Compound & Symmetry & System & Functional & Remark & Result \\
\hline
ordered LaIn0.5Ga0.5O3 & Pnma & neutral V_O defect, O-rich & ML-r2SCANh & - & ΔEf 5.03 eV \\
CdAl2Be4S9 & Pm & - & ML-DD-RSH-CAM with spin-orbit coupling & - & predicted band gap 2.98 eV \\
Pt6Ni5Mo & Immm & - & ML-r²SCAN & - & formation enthalpy -0.16 eV atom⁻¹ \\
PdZr3 & R3m & - & ML-r2SCAN+rVV10 & - & compression modulus 116 GPa \\
Al38Zr5Ge21C & C2/m & - & ML-r²SCAN & - & predicted band gap 0.00 eV \\
MoVK3O7 & P21 & - & ML-r2SCAN+U & - & formation enthalpy -2.32 eV atom⁻¹ \\
solid solution of arsenic in copper at a temperature of 400 K & - & - & ML-r²SCAN & - & free energy of grain boundary segregation -0.64 eV \\
SnGaScRaBaO3 (001) surface & P4/nmm & - & ML-GGA-PBEsol & - & E_surf 0.51 J/m² \\
melt-quenched amorphous As29Bi36S21Sb14 & - & - & ML-r2SCAN with HSE06's shift & a learned potential made the glass; this method failed a lab check & predicted Eg (Tauc) 0.68 eV \\
Cu3Pt electrode on a-ZrO2 & - & - & ML-r²SCAN & a learned potential made the glass; this method failed a lab check & effective gate work function φm,eff 4.39 eV \\
Sc2Si2Ag2Sb2O13 & Pnma & at 300 K & ML-r²SCAN & - & isotopically pure lattice thermal conductivity 2.00 W/(m·K) \\
Sn2Au2Ir3Hf3Ti2Te3 & P3m1 & - & ML-HSE & - & predicted band gap 0.40 eV \\
LaGd2MnAl10 & Cmmm & - & ML-r²SCAN & - & shear modulus 59 GPa \\
ZrRh3/ZnS(001) stack & - & - & ML-r2SCAN with HSE06 band edges & this method failed a lab check & n-SBH 0.98 eV \\
Cu(111) on Zr-ended CaZrO3(010) & - & - & ML-r2SCAN+rVV10 & this method failed a lab check & work of separation W_sep 1.18 J/m² \\
Al0.125Ga0.875As0.8125P0.1875/GaAs0.1875P0.8125 (substrate: GaAs(001)) & - & - & ML-HSE06 + spin-orbit coupling & this method failed a lab check & conduction band offset (GaAs0.1875P0.8125 relative to Al0.125Ga0.875As0.8125P0.1875) -0.07 eV \\
SnSc3B (0001) surface & P-6 & - & an ML model of the study of adsorption in HSE06 (starting from r2SCAN's structures) & - & energy of hydrogen adsorption with the Heyd–Scuseria–Ernzerhof (HSE06) functional -1.37 eV \\
full-Heusler BiTlLi2 & - & - & ML-r²SCAN & - & shear modulus 15.9 GPa \\
YCaKCl6 & P-31c & - & ML-r2SCAN+rVV10 & - & predicted band gap 5.82 eV \\
CoNi3Te16W4 (001) surface & P2/m & - & ML-r2SCAN+rVV10 & - & electron work function 4.86 eV \\
melt-quenched amorphous SiBZrOxNy (Si:B:Zr = 54:38:8, O:N = 89:11) & - & - & ML-r2SCAN+rVV10 & a learned potential made the glass & dens. 2.39 g/cm3 \\
melt-quenched amorphous TeSiOxNy (Te:Si = 50:50, O:N = 50:50) & - & - & ML-r2SCAN+rVV10 & a learned potential made the glass & Young's modulus (Y) 77 GPa \\
orthorhombic Li2PdO2(001)/cubic Si(110), coincidence cell 2 & - & - & ML-r2SCAN+rVV10 with HSE06 band edges & - & valence band offset (Li2PdO2 relative to Si) -1.27 eV \\
PdAg4Au7 & P3m1 & (01-11) surface & ML-r²SCAN & - & electron work function 4.84 eV \\
Ca2Al2Hf2O9 & Pbcn & N on O's site & ML-HSE & further charges may be stable & trap level Et − Ev (+/0) 1.60 eV \\
MgY2Ge2 & P4/mbm & - & ML-r2SCAN, quasi-harmonic to first order & - & average linear CTE at 300 K (r2SCAN) 11.8 ×10⁻⁶ K⁻¹ \\
La2ZnPo2Se2 & R-3m & - & ML-HSE06 with spin-orbit coupling & - & predicted band gap 1.42 eV \\
RbCsGeOSeS & P-1 & - & ML-r2SCAN+rVV10 & - & electron band mass 0.45 m0 \\
PdNa2O2 & Immm & V_O defect & ML-DD-RSH-CAM & further charges may be stable & trap level Et − Ev (+/0) 1.35 eV \\
C18H10BF2N3 & P-1 & - & ML-r2SCAN+rVV10 & - & shear modulus 7.1 GPa \\
BiCa4NS & Cmcm & - & ML-r2SCAN+rVV10 & - & hole effective mass 0.41 m0 \\
BeAs2 & C2/c & C on As's site & ML-HSE & further charges may be stable & trap level Et − Ev (0/−) 0.02 eV \\